Estimates, from a fitted model

For each compound: ML-estimated highest phonon frequency [cm⁻¹]; ML-estimated thermal conductivity [W m⁻¹ K⁻¹]
CaIrS4·2H2O (No. 15) = 2200, 1.59
Na4La8Ti6Au2O29 = 800, 1.48
Rb10Na3B3Sb2F28 = 890, 0.65
NdLuO3 = 620, 2.43
RbFePb3Se5O17 = 860, 1.05
Zn5Si2As4P2 = 440, 3.96
Hf0.7Zr0.3SiO4 = 1000, 9.5
K2ScIrF9 = 640, 1.28
Na2Zn2C6H4O14 = 2500, 1.60
NaAg3(IrO3)2 = 670, 2.49
Fe3Sn2S2 = 370, 2.07
BaNd0.21In0.79FeSnO6 = 720, 3.09
Ga7AlP8 = 430, 26.9
Lu0.35Ho0.65VO4 = 900, 6.5
Zr4Ni3O10 = 710, 4.72
Si0.91Ge0.09 = 520, 35.4
ZrSO3 = 970, 4.12
BaGe2O4 = 830, 2.73
Ti0.6Mg0.4N (No. 225) = 660, 9.4
Mg2CdI2Cl4 = 340, 1.03
Na3Ho3B4O12 = 1300, 2.32
RbLuTe2O8 = 840, 2.75
Mg2As0.45P1.55O7 = 1200, 3.38
ErCuSb2 = 180, 21.1
Cu2BaSO6 = 1200, 1.73
K3LaP2O8 = 1100, 1.71
KCaMg2F7 = 580, 2.63
CeTl5Fe2P11.75Ba0.25O24 = 1100, 1.77
K2LiInCl6 = 330, 0.91
NaLa(TeO4)2 (No. 88) = 770, 2.49
AgSeCN = 2200, 1.00
YbIN (No. 12) = 710, 3.22